Estimated by a model fitted to DFT

At the ML-estimated r2SCAN+rVV10 level, tetragonal CaGeN₂(001) on a rhombohedral CdCN₂(11-20) substrate shows a W_sep of 1.5 J/m^2. According to ML-estimated r2SCAN+rVV10, cubic Cu(110) on a rhombohedral Ni₃C(01-12) substrate has a W_sep of 4.1 J/m^2. At the ML-estimated r2SCAN+rVV10 level, orthorhombic PtSi(101) on a hexagonal MoC(10-11) substrate shows a W_sep of 3.2 J/m^2. At the ML-estimated r2SCAN+rVV10 level, R-3m NaLuS2(10-14) on Fm-3m LiH(100) shows a W_sep of 0.4 J/m^2. According to ML-estimated r2SCAN+rVV10, rhombohedral Bi(01-12) on a hexagonal Ti₃Se₄(10-10) substrate has a W_sep of 0.9 J/m^2. At the ML-estimated r2SCAN+rVV10 level, rhombohedral MgPSe₃(0001) on a hexagonal BN(0001) substrate shows a W_sep of 0.3 J/m^2. At the ML-estimated r2SCAN+rVV10 level, Pm-3m MgAu(110) on I4/mcm TlInSe2(110) (remark: this method failed a lab check: work of separation) shows a W_sep of 1 J/m^2. At the ML-estimated r2SCAN+rVV10 level, hexagonal Hf₅Si₃(0001) on a cubic ScPd₃(100) substrate shows a W_sep of 4.4 J/m^2. At the ML-estimated r2SCAN+rVV10 level, hexagonal YSi₂(11-20) on an orthorhombic La₃TaO₇(110) substrate (remark: this method failed a lab check: work of separation) shows a W_sep of 1.1 J/m^2. At the ML-estimated r2SCAN+rVV10 level, tetragonal TiGa₃(112) on a tetragonal Rb₂HgO₂(110) substrate (remark: this method failed a lab check: work of separation) shows a W_sep of 1.1 J/m^2. At the ML-estimated r2SCAN+rVV10 level, tetragonal CdAs₂(100) on an orthorhombic CaCl₂(110) substrate shows a W_sep of 0.3 J/m^2. At the ML-estimated r2SCAN+rVV10 level, F-43m BN(110) on Ibam Ba2ZnSb2(110) shows a W_sep of 0.5 J/m^2. At the ML-estimated r2SCAN+rVV10 level, W(110) [Im-3m] on an orthorhombic PdSi(011) substrate shows a W_sep of 3.8 J/m^2. According to ML-estimated r2SCAN+rVV10, a Sr(001)/MoB₂(01−12) (rhombohedral MoB₂ type) stack (remark: this method has passed no lab check, and failed one on pairs that react) has a W_sep of 2 J/m^2. According to ML-estimated r2SCAN+rVV10, cubic ZnCr₂O₄(100) on an orthorhombic Sr₃Sn₂O₇(100) substrate has a W_sep of 1.6 J/m^2. According to ML-estimated r2SCAN+rVV10, hexagonal Ti₂GaN(0001) on a cubic Cu(110) substrate has a W_sep of 4.2 J/m^2. According to ML-estimated r2SCAN+rVV10, cubic TbHg(111) on a hexagonal Re(10-10) substrate has a W_sep of 3.4 J/m^2. According to ML-estimated r2SCAN+rVV10, tetragonal FePd(101) on a rhombohedral Ti₈C₅(01-15) substrate has a W_sep of 3.3 J/m^2. At the ML-estimated r2SCAN+rVV10 level, rhombohedral LiRhO₂(0001) on a cubic GaP(110) substrate shows a W_sep of 0.5 J/m^2. At the ML-estimated r2SCAN+rVV10 level, cubic HfW₂(111) on an orthorhombic CaAg(010) substrate shows a W_sep of 2.6 J/m^2. At the ML-estimated r2SCAN+rVV10 level, rhombohedral Ba₃P₂O₈(0001) on a cubic SiC₂N₄(111) substrate shows a W_sep of 1 J/m^2. According to ML-estimated r2SCAN+rVV10, P6/mmm ZrB2(10-11) on Fm-3m Na2S(111) (remark: this method failed a lab check: work of separation) has a W_sep of 0.6 J/m^2. At the ML-estimated r2SCAN+rVV10 level, Pm-3m FeCo(110) on P-3m1 CaMg2Sb2(0001) (remark: this method failed a lab check: work of separation) shows a W_sep of 1.8 J/m^2. At the ML-estimated r2SCAN+rVV10 level, Pnnm NiSb2(010) on Fm-3m Rh(110) shows a W_sep of 3.3 J/m^2. According to ML-estimated r2SCAN+rVV10, P63/mmc Be(0001) on Fm-3m LaSb(100) has a W_sep of 1.4 J/m^2. At the ML-estimated r2SCAN+rVV10 level, tetragonal V₃S(101) on a tetragonal FePt(001) substrate shows a W_sep of 4.7 J/m^2. At the ML-estimated r2SCAN+rVV10 level, cubic Pt(100) on a hexagonal ScTe(10-10) substrate shows a W_sep of 2.6 J/m^2. According to ML-estimated r2SCAN+rVV10, cubic NbN(100) on an orthorhombic FeAl₃Si₂(001) substrate has a W_sep of 2.6 J/m^2. According to ML-estimated r2SCAN+rVV10, P3121 BaZnO2(01-12) on F-43m InP(100) has a W_sep of 1.3 J/m^2. At the ML-estimated r2SCAN+rVV10 level, hexagonal NbSi₂(0001) on a tetragonal PbTiO₃(100) substrate (remark: this method failed a lab check: work of separation) shows a W_sep of 1.6 J/m^2. At the ML-estimated r2SCAN+rVV10 level, orthorhombic SrSn(010) on an orthorhombic NiSi(011) substrate shows a W_sep of 1.7 J/m^2. According to ML-estimated r2SCAN+rVV10, cubic Mo(110) on a cubic CuI(110) substrate (remark: this method failed a lab check: work of separation) has a W_sep of 1.6 J/m^2.